Learned estimates of DFT results (not calculations).

| Compound | Symmetry | Theory | Formation energy [eV per atom] |
|---|---|---|---|
| ZnPdRh$_4$ | Pmm2 | ML-r²SCAN | -0.1 |
| Au$_3$Ga$_8$Sc | P$\bar{3}$ | ML-r²SCAN | -0.3 |
| NiFe$_4$Al$_{13}$ZrHfLa | Imm2 | ML-r²SCAN | -0.4 |
| Al$_4$Ga$_4$Fe$_{17}$Ti$_7$ | I4/mmm | ML-r²SCAN | -0.2 |